Machine-learning estimates, not calculations

Ga2O3 (C2/m), N migration by the interstitial mechanism, β-phase, charge -1 / ML-predicted r2SCAN / migration barrier: 1.4 eV
monoclinic HfO2, Mn in place of one Hf atom next to an extra, interstitial Be atom / surrogate HSE06 / pair binding energy (Mn_Hf(-2) + Be_i(+2) → Mn_Hf–Be_i(0)): 1.95 eV
α-quartz SiO2 (P3221), I_O-Zr_Si complex / ML-predicted HSE06 / binding energy with pair and constituents neutral: 0.96 eV
α-Al2O3, C-on-O substitution paired with substitutional Ta on the Al site at nearest-neighbour distance / ML-predicted HSE06 (remark: shallow levels aren't counted) / position of the 0/-1 level above the VBM: 6.17 eV